Machine-learning estimates for possibly hypothetical materials (not first-principles results):

## amorphous Ge54In32Sn9Si5 oxide
ML-r2SCAN results
remark: a learned potential made the glass
static dielectric constant: 10.5